Estimated by a model fitted to DFT

* SiC, Ti in interstitial configuration in charge state 0, 4H: surrogate HSE06 long-range migration barrier 2.75 eV